Properties predicted by machine learning for materials that may not exist

With ML-r2SCAN+rVV10, we obtain for a-Fe–As–Se–S (5 at.% Fe, 11 at.% As, 66 at.% Se and 18 at.% S) (remark: a learned potential made the glass) a gravimetric density of 3.92 g/cm³.

Calculations on VPd14Zn (No. 123) with ML-HSE06 yield a predicted energy gap of 0.00 eV.